Surrogate-model predictions

{"compound": "CrB-type TaB(010)/tetragonal CrO2(101) stack", "method": "ML-r²SCAN+rVV10", "work of separation [J/m²]": 4.3}
{"compound": "face-centered cubic Pd(100)/orthorhombic TiGe2(010) stack", "method": "ML-r²SCAN+rVV10", "work of separation [J/m²]": 3.72}
{"compound": "orthorhombic BaNb2O6(010)/rhombohedral NaNO3(10-14) stack", "method": "ML-r²SCAN+rVV10", "work of separation [J/m²]": 0.47}
{"compound": "C2/m TaAs2(20-1) on I-42d CdGeAs2(110)", "method": "ML-r²SCAN+rVV10", "remark": "this method failed a lab check: work of separation", "work of separation [J/m²]": 1.29}
{"compound": "tetragonal InGaSb2(001) [zincblende (100)]/cubic SrS(100) stack", "method": "ML-r²SCAN+rVV10", "work of separation [J/m²]": 0.7}
{"compound": "L12 VRh3(111)/hexagonal SrPd5(0001) stack", "method": "ML-r²SCAN+rVV10", "work of separation [J/m²]": 4.18}
{"compound": "Pnnm RuAs2(010) on Pnma LaAsTe(001)", "method": "ML-r²SCAN+rVV10", "work of separation [J/m²]": 0.97}
{"compound": "fluorite-type PtIn2(110)/cubic Si(110) stack", "method": "ML-r²SCAN+rVV10", "remark": "this method failed a lab check: work of separation", "work of separation [J/m²]": 2.12}
{"compound": "B2 SmRh(111)/SiO2(101) (P4_12_12) stack", "method": "ML-r²SCAN+rVV10", "remark": "this method failed a lab check: work of separation", "work of separation [J/m²]": 3.04}
{"compound": "cubic TbHg(100)/cubic ZrN(100) stack", "method": "ML-r²SCAN+rVV10", "work of separation [J/m²]": 2.3}
{"compound": "cubic Ca(110)/tetragonal ZnSiAs2(101) stack", "method": "ML-r²SCAN+rVV10", "remark": "this method failed a lab check: work of separation", "work of separation [J/m²]": 1.94}
{"compound": "tetragonal ZrSiSe(001)/tetragonal TlAlF4(001) stack", "method": "ML-r²SCAN+rVV10", "remark": "this method failed a lab check: work of separation", "work of separation [J/m²]": 0.25}
{"compound": "tetragonal Ta4N5(001)/tetragonal NbAs(001) stack", "method": "ML-r²SCAN+rVV10", "work of separation [J/m²]": 3.99}
{"compound": "Pnma LaGaO3(100) on F-43m AlSb(110)", "method": "ML-r²SCAN+rVV10", "work of separation [J/m²]": 1.18}
{"compound": "tetragonal SrMoO4(001)/tetragonal Si3Ge(110) [diamond structure (100)] stack", "method": "ML-r²SCAN+rVV10", "work of separation [J/m²]": 1.46}
{"compound": "orthorhombic TiSi(001)/hexagonal Zr(0001) stack", "method": "ML-r²SCAN+rVV10", "work of separation [J/m²]": 3.41}